# Machine-learning estimates for known or invented materials (not first-principles results)

MgBeSi₂As₄(310) slab (space group I-4, #82) by ML-DFT-r2SCAN => ionisation energy 5.19 eV
CaFe12O19 (space group P63/mmc), (0001) surface by ML-DFT-r2SCAN => ionisation energy 4.71 eV
GaFeO₃(01-12) slab (space group R-3c, #167) by ML-r2SCAN+U => ionisation energy 6.42 eV
Cd₄S₃Se(001) slab (space group Pmn2₁, #31) by ML-r2SCAN+rVV10 => ionisation energy 6.09 eV
AgHg₂InS₄(211) slab (space group I-42m, #121) by ML-DFT-r2SCAN => ionisation energy 5.82 eV
La7Mo8O24 (space group P1), (11-1) surface by ML-r2SCAN+U => ionisation energy 3.87 eV
Sr₃Ga₃N₅(10-1) slab (space group P-1, #2) by ML-r2SCAN+rVV10 => ionisation energy 2.84 eV
CsSb3Se5 (space group P21/c), (11-1) surface by ML-r2SCAN+rVV10 => ionisation energy 4.79 eV